Surrogate-model predictions

We ran estimated r2SCAN+rVV10 on Cmcm VB(111) on R-3m MoB2(10-11) and found that its work of separation is 5 J/m². When Hf (101̄0) on RbCl (100) is calculated with estimated r2SCAN+rVV10 (remark: this method failed a lab check: work of separation), the work of separation is 0.5 J/m². We ran estimated r2SCAN+rVV10 on Zr₅Al₃C (0001) on Ge₂As₂Te₅ (0001) (remark: this method failed a lab check: work of separation) and found that its work of separation is 2.4 J/m². When R-3c GaBO3(10-11) on Pnma SrCaSi(100) is calculated with estimated r2SCAN+rVV10, the work of separation is 1.8 J/m². When Ni₃Sn₄ (201̄) on Ga (100) is calculated with estimated r2SCAN+rVV10, the work of separation is 1.8 J/m². When LaSb₅O₁₂ (101̄4) on Sr₂SnS₄ (010) is calculated with estimated r2SCAN+rVV10, the work of separation is 0.9 J/m². When R-3m Y2C(0001) on Pnma SrV2O6(100) is calculated with estimated r2SCAN+rVV10 (remark: this method failed a lab check: work of separation), the work of separation is 2.2 J/m². We ran estimated r2SCAN+rVV10 on Ni₃Sn₄ (001) on LiAlSi (110) (remark: this method failed a lab check: work of separation) and found that its work of separation is 1.7 J/m². We ran estimated r2SCAN+rVV10 on Pd(001) on TaB(101) (CrB structure) (remark: this method has passed no lab check, and failed one on pairs that react) and found that its work of separation is 4.2 J/m². We ran estimated r2SCAN+rVV10 on the Al (001)/Ta₂C (011̄2) (anti-CdI2 type) interface (remark: this method has passed no lab check, and failed one on pairs that react) and found that its work of separation is 3.3 J/m². When P42/mmc PtS(112) on P42/mnm SnO2(100) is calculated with estimated r2SCAN+rVV10, the work of separation is 0.9 J/m². When Fm-3m Ir(110) on Fm-3m NaCl(110) is calculated with estimated r2SCAN+rVV10 (remark: this method failed a lab check: work of separation), the work of separation is 0.9 J/m². We ran estimated r2SCAN+rVV10 on SrTl (110) on ScAlN₂ (010) [wurtzite (10-10)] (remark: this method failed a lab check: work of separation) and found that its work of separation is 1.4 J/m². When W₂C (101) on CsAgO (110) is calculated with estimated r2SCAN+rVV10 (remark: this method failed a lab check: work of separation), the work of separation is 0.9 J/m². We ran estimated r2SCAN+rVV10 on TiSi₂ (111) [Fddd] on PbBr₂ (100) (remark: this method failed a lab check: work of separation) and found that its work of separation is 0.3 J/m². We ran estimated r2SCAN+rVV10 on Na (110) on TaIr₃ (111) and found that its work of separation is 1.6 J/m². When Co₂Si (101) on TiRe (111) is calculated with estimated r2SCAN+rVV10, the work of separation is 5.2 J/m². We ran estimated r2SCAN+rVV10 on the Rh (111)/SiO₂ (110) (rutile structure) interface (remark: this method failed a lab check: a work of adhesion's change between two substrates) and found that its work of separation is 1 J/m². When Pm-3m MgAu(111) on Fm-3m ZrB12(111) is calculated with estimated r2SCAN+rVV10, the work of separation is 2.6 J/m². When TbZn (110) on Ba₃P₂O₈ (0001) is calculated with estimated r2SCAN+rVV10 (remark: this method failed a lab check: work of separation), the work of separation is 0.6 J/m². When Fe (110) on Nb₃S₄ (112̄0) is calculated with estimated r2SCAN+rVV10, the work of separation is 2.1 J/m². We ran estimated r2SCAN+rVV10 on R-3 MgPdF6(0001) on Fm-3m Rb2S(111) and found that its work of separation is 1.1 J/m². We ran estimated r2SCAN+rVV10 on TiRu (110) on Nb₃Se₄ (101̄0) and found that its work of separation is 2 J/m². When Ti (0001) on Sc₅Ge₃ (101̄0) is calculated with estimated r2SCAN+rVV10, the work of separation is 3.6 J/m².